Learned estimates of DFT results for materials that may not exist:

Formula; Symmetry; System; Method; Impurity solution energy relative to its pure element [eV]
fcc Au; -; dilute Ge impurity; ML-DFT-r2SCAN; 0.65
Al; P63/mmc, #194; dilute Sc impurity; ML-DFT-r2SCAN; -1.16